Estimated by a model fitted to DFT

With estimated r2SCAN+rVV10, we obtain for a Nb3Sn (111)/PdHg (110) junction a work of separation W_sep of 2.8 J/m^2. Calculations on a Ba2ZnAs2 (010)/BaZrN2 (001) junction with estimated r2SCAN+rVV10 yield a work of separation W_sep of 0.5 J/m^2. Calculations on a TiC (100)/ZrTe3 (001) junction with estimated r2SCAN+rVV10 yield a work of separation W_sep of 0.6 J/m^2. With estimated r2SCAN+rVV10, we obtain for an AlTi4N3 (0001)/SnSe (100) [Pnma] junction (remark: this method failed a lab check: work of separation) a work of separation W_sep of 2.8 J/m^2. With estimated r2SCAN+rVV10, we obtain for a HfSiS (001)/LiCl (100) junction (remark: this method failed a lab check: work of separation) a work of separation W_sep of 0.6 J/m^2. Calculations on a Sr2Ge (010)/BaAgSb (0001) junction with estimated r2SCAN+rVV10 yield a work of separation W_sep of 0.8 J/m^2. Calculations on a Th (100)/LiTl (100) junction with estimated r2SCAN+rVV10 yield a work of separation W_sep of 2.2 J/m^2. With estimated r2SCAN+rVV10, we obtain for a Ta5B6 (010)/Ta2C (0001) junction a work of separation W_sep of 6.4 J/m^2.